Estimated by a model fitted to DFT

ordered Hf0.5Zr0.5O2 (Pc), Zr monovacancy neighboring the Na interstitial (V_Zr–Na_i), an ordered alloy
functional: estimated HSE06
binding energy (positive if they attract) (Fermi level at mid-gap): 2.71 eV

cubic Y2O3 (Ia-3), Fe on Y's site next to interstitial Co
functional: ML-predicted HSE06
binding energy (positive if they attract) (Fe_Y(+1) + Co_i(+2) → Fe_Y–Co_i(+3)): 0.42 eV

zinc-blende Si0.5Ge0.5, Si-site Pt neighboring Ge-site Se (Pt_Si–Se_Ge), an ordered alloy
functional: ML-HSE06
binding energy (positive if they attract) (Pt_Si(-1) + Se_Ge(+2) → Pt_Si–Se_Ge(+1)): 1.32 eV

rutile TiO2 (P42/mnm), La on Ti's site next to Na on Ti's site
functional: ML-estimated HSE06
binding energy (positive if they attract) (La_Ti(-1) + Na_Ti(-1) → La_Ti–Na_Ti(-2)): 0.27 eV

rutile SnO2 (P4_2/mnm), Sn-site Ta neighboring Sn-site Ta (Ta_Sn–Ta_Sn)
functional: ML-HSE06
binding energy (positive if they attract) (Fermi level at the valence band's top): -0.21 eV

HfSiO4 (I41/amd), As on O's site next to P on Si's site
functional: ML-predicted HSE06
binding energy (positive if they attract) (between neutral defects): 4.92 eV

InGaZnO4 (P2/m), In-site Si neighboring Zn-site Zr (Si_In–Zr_Zn), an ordered alloy
functional: ML-estimated HSE06
binding energy (positive if they attract) (Fermi level at mid-gap): -0.26 eV

fluorite CeO2, Ce-site Mg neighboring Ce-site Mg (Mg_Ce–Mg_Ce)
functional: ML-predicted HSE06
binding energy (positive if they attract) (Mg_Ce(-2) + Mg_Ce(0) → Mg_Ce–Mg_Ce(-2)): 0.86 eV

baddeleyite-type HfO2, Hf-site Cd neighboring a Hf monovacancy (Cd_Hf–V_Hf)
functional: ML-HSE06
binding energy (positive if they attract) (Cd_Hf(-2) + v_Hf(-4) → Cd_Hf–v_Hf(-6)): -1.3 eV

CuAu-type In0.5Ga0.5As, Ga-site Ge neighboring Ga-site Mg (Ge_Ga–Mg_Ga), an ordered alloy
functional: ML-HSE06
binding energy (positive if they attract) (Ge_Ga(+1) + Mg_Ga(-1) → Ge_Ga–Mg_Ga(0)): 0.26 eV

4H-SiC, Si-site Ga neighboring Si-site vanadium
functional: ML-predicted HSE06
binding energy (positive if they attract) (Ga_Si(-1) + vanadium_Si(0) → Ga_Si–vanadium_Si(-1)): 0.13 eV

diamond-cubic Ge, substitutional S dopant neighboring a substitutional Se dopant (S_Ge–Se_Ge)
functional: surrogate HSE06
binding energy (positive if they attract) (Fermi level at the conduction band's bottom): 1.87 eV

c-In2O3, In-site Ag neighboring O-site N (Ag_In–N_O)
functional: ML-predicted HSE06
binding energy (positive if they attract) (Ag_In(0) + N_O(+3) → Ag_In–N_O(+3)): 3.4 eV

ZrSiO4 (I4_1/amd), Si-site Mo neighboring a Zr self-interstitial (Mo_Si–Zr_i)
functional: ML-predicted HSE06
binding energy (positive if they attract) (Mo_Si(+1) + Zr_i(+2) → Mo_Si–Zr_i(+3)): 0.92 eV

C (Fd-3m), interstitial Fe next to interstitial Fe
functional: estimated HSE06
binding energy (positive if they attract) (Fe_i(0) + Fe_i(+1) → Fe_i–Fe_i(+1)): 1.3 eV

zinc-blende GaP, Ga-site Si neighboring the Ni interstitial (Si_Ga–Ni_i)
functional: surrogate HSE06
binding energy (positive if they attract) (Si_Ga(+1) + Ni_i(0) → Si_Ga–Ni_i(+1)): 0.09 eV

wurtzite GaN (P6_3mc), Ga-site Hf neighboring the Co interstitial (Hf_Ga–Co_i)
functional: ML-estimated HSE06
binding energy (positive if they attract) (between neutral defects): -0.15 eV

monoclinic Ga2O3, Ga-site Mg neighboring the Cr interstitial (Mg_Ga–Cr_i)
functional: ML-HSE06
binding energy (positive if they attract) (Fermi level at the conduction band's bottom): 0.27 eV

zinc-blende GaAs (F-43m), Br on As's site next to Ge on Ga's site
functional: ML-HSE06
binding energy (positive if they attract) (Br_As(0) + Ge_Ga(+1) + 2 e⁻ → Br_As–Ge_Ga(-1)): 0.43 eV

cubic GaSb, Ga-site B neighboring the K interstitial (B_Ga–K_i)
functional: ML-estimated HSE06
binding energy (positive if they attract) (between neutral defects): -0.05 eV

monoclinic ZrO2 (P21/c), Si on O's site next to interstitial vanadium (V, which isn't a vacancy)
functional: ML-estimated HSE06
binding energy (positive if they attract) (Si_O(-2) + vanadium_i(-1) → Si_O–vanadium_i(-3)): 0.63 eV

BN (F-43m), B-site Na neighboring B-site Sn (Na_B–Sn_B)
functional: ML-estimated HSE06
binding energy (positive if they attract) (Fermi level at the conduction band's bottom): 0.56 eV

antiferrodistortive SrTiO3, Ti-site Ba neighboring an O monovacancy (Ba_Ti–V_O)
functional: surrogate HSE06
binding energy (positive if they attract) (Fermi level at mid-gap): 0.65 eV

beta-Si3N4, Si-site Ga neighboring a Si monovacancy (Ga_Si–V_Si)
functional: ML-estimated HSE06
binding energy (positive if they attract) (between neutral defects): 0.87 eV

2H-AlN, N-site Te neighboring the Ni interstitial (Te_N–Ni_i)
functional: ML-predicted HSE06
binding energy (positive if they attract) (Te_N(0) + Ni_i(0) → Te_N–Ni_i(0)): 0.97 eV

corundum (Al2O3), O-site F neighboring the Mn interstitial (F_O–Mn_i)
functional: estimated HSE06
binding energy (positive if they attract) (F_O(+1) + Mn_i(+2) → F_O–Mn_i(+3)): -0.73 eV

2H-WSe2 (P63/mmc), Li on W's site next to Sr on W's site
functional: ML-estimated HSE06
binding energy (positive if they attract) (Fermi level at the valence band's top): 2.28 eV

alpha-quartz SiO2 (P3_221), O-site F neighboring the Fe interstitial (F_O–Fe_i)
functional: ML-HSE06
binding energy (positive if they attract) (F_O(0) + Fe_i(0) → F_O–Fe_i(0)): 1.59 eV

2H-MoS2, Mo-site Ti neighboring Mo-site Ti (Ti_Mo–Ti_Mo)
functional: ML-predicted HSE06
binding energy (positive if they attract) (Fermi level at mid-gap): -0.26 eV

zincite (ZnO), Zn-site Cd neighboring Zn-site Sr (Cd_Zn–Sr_Zn)
functional: surrogate HSE06
binding energy (positive if they attract) (Cd_Zn(+1) + Sr_Zn(0) → Cd_Zn–Sr_Zn(+1)): 0.03 eV

cubic ZnSe, Zn-site Ta neighboring the Co interstitial (Ta_Zn–Co_i)
functional: surrogate HSE06
binding energy (positive if they attract) (Ta_Zn(-1) + Co_i(+1) → Ta_Zn–Co_i(0)): 0.85 eV

zinc-blende InP (F-43m), P-site F neighboring an In self-interstitial (F_P–In_i)
functional: ML-HSE06
binding energy (positive if they attract) (F_P(0) + In_i(+1) → F_P–In_i(+1)): 1.4 eV